{"compound": "In2Y3Ca7N8", "space_group": "Pm-3m", "method": "ML-r²SCAN", "predicted band gap [eV]": 0.0}
{"compound": "La2Se3(100) slab", "space_group": "Pnma", "method": "ML-RPBE", "adsorption energy of OOH by RPBE [eV]": 3.7}
{"compound": "a-SiO2/a-HfO2 (oxide layer: 75% Ge + 25% Sn)", "method": "ML-r²SCAN", "remark": "a learned potential made the glass; this method failed a lab check; the HfO2 is largely crystalline", "threshold shift [V]": -0.08}
{"compound": "BeCu/Ga2AsSb(110)", "method": "ML-r2SCAN with HSE06 band edges", "remark": "this method failed a lab check", "electron barrier [eV]": 0.0}
{"compound": "Ta3Fe on amorphous ZrO2", "method": "ML-r²SCAN", "remark": "a learned potential made the glass; this method failed a lab check", "effective work function [eV]": 3.9}
{"compound": "HfSe4", "space_group": "P4/mcc", "system": "(100) surface", "method": "ML-r2SCAN+rVV10", "work function [eV]": 5.5}
{"compound": "a-Ga-Se-As-Ge (40 at.% Se, 11 at.% As and 9 at.% Ge, balance Ga)", "method": "ML-r2SCAN+rVV10", "remark": "a learned potential made the glass", "Young's modulus [GPa]": 50}
{"compound": "AlCuCa2O4(101) slab", "space_group": "P4/mmm", "method": "ML-r²SCAN", "adsorption energy of H2O by r2SCAN [eV]": -1.1}
{"compound": "monolayer PdSe2 on RhTe2", "method": "ML-r2SCAN+rVV10 with HSE06 band edges", "remark": "this method failed a lab check", "electron barrier [eV]": 1.2}
{"compound": "amorphous tantalum silicon germanium oxide (Si/(Ta+Si+Ge) = 0.21, Ge/(Ta+Si+Ge) = 0.16)", "method": "ML-r2SCAN+rVV10", "remark": "a learned potential made the glass", "formation energy [eV/atom]": -2.8}
{"compound": "Na8TiAs4", "space_group": "Fd-3m", "system": "(211) surface, from the bulk band edges", "method": "ML-r2SCAN+rVV10", "ionization potential [eV]": 3.3}
{"compound": "NiHoTbSrO5", "space_group": "P321", "method": "ML-r2SCAN+U", "hole mass [m_e]": 2.2}
{"compound": "CoBi2O4(112) slab", "space_group": "I41/acd", "system": "from the bulk band edges", "method": "ML-r2SCAN+U", "ionization potential [eV]": 4.8}
{"compound": "In0.75Ga0.25As/In0.75Al0.25As0.75Sb0.25 grown on InP(110)", "method": "ML-HSE06 with spin–orbit coupling", "remark": "this method failed a lab check", "hole barrier from the first layer into the second [eV]": -0.2}
{"compound": "CoFeCa", "space_group": "Imma", "method": "ML-r²SCAN", "bulk modulus [GPa]": 76}
{"compound": "amorphous titanium silicon oxide (Ti0.66Si0.34O2)", "method": "ML-r²SCAN", "remark": "a learned potential made the glass", "predicted gap with tail states [eV]": 3.0}
{"compound": "Fe6Bi8As2Ru2O27", "space_group": "P21", "method": "ML-r2SCAN+rVV10", "bulk modulus [GPa]": 111}
{"compound": "AlAs/AlSb grown on InP(001)", "method": "ML-HSE06 with spin–orbit coupling", "remark": "this method failed a lab check", "hole barrier from the first layer into the second [eV]": -0.9}
{"compound": "Al4Ga2S9", "space_group": "P-3c1", "method": "ML-PBEsol", "bulk modulus [GPa]": 101}
{"compound": "Ti2CoAl8", "space_group": "Pmmm", "system": "(001) surface", "method": "ML-r²SCAN", "work function [eV]": 4.3}
{"compound": "a-Se-In (47 at.% In, balance Se)", "method": "ML-r2SCAN+rVV10", "remark": "a learned potential made the glass", "density [g/cm³]": 5.8}
{"compound": "LuB2 on InAs(001)", "method": "ML-r2SCAN with HSE06 band edges", "remark": "this method failed a lab check", "electron barrier [eV]": -0.5}
{"compound": "kesterite ZnAg2SiSe4", "system": "Se_Si, growth conditions most conducive to defect formation", "method": "ML-r2SCAN with HSE06 band edges", "remark": "further charges may be stable", "formation energy with Fermi level in mid gap [eV]": 1.6}
{"compound": "Ni2Mn5ScZr", "space_group": "R-3m", "method": "ML-r²SCAN", "shear modulus [GPa]": 71}
{"compound": "V2TlTa2Zr(111) slab", "space_group": "I4/mcm", "method": "ML-r²SCAN", "work function [eV]": 3.9}
{"compound": "ZrBi2O5", "space_group": "Fdd2", "method": "ML-r2SCAN and r2SCAN+rVV10", "electronic permittivity": 5.6}
{"compound": "HfN(100) contact to Sb2Te3 monolayer", "method": "ML-r2SCAN+rVV10", "unrelaxed work of separation [J/m²]": 1.6}
{"compound": "amorphous aluminum barium silicon calcium oxide (Ba/(Al+Ba+Si+Ca) = 0.34, Si/(Al+Ba+Si+Ca) = 0.17, Ca/(Al+Ba+Si+Ca) = 0.11)", "method": "ML-r2SCAN+rVV10", "remark": "a learned potential made the glass", "Young's modulus [GPa]": 63}
{"compound": "AlAs0.375Sb0.625/Zn0.75Mg0.25Se0.1875Te0.8125 grown on ZnTe(001)", "method": "ML-HSE06 with spin–orbit coupling", "remark": "this method failed a lab check", "hole barrier from the first layer into the second [eV]": 0.5}
{"compound": "ScInO3", "space_group": "Ibca", "method": "ML-r²SCAN", "mean electron mass [electron masses]": 0.4}
{"compound": "CoNiGeO4", "space_group": "Imma", "method": "ML-r2SCAN+U", "bulk modulus [GPa]": 199}
{"compound": "GaAs0.875P0.125/In0.9375Al0.0625P on InP(110)", "method": "ML-HSE06 with spin–orbit coupling", "remark": "this method failed a lab check", "hole barrier from the first layer into the second [eV]": 0.6}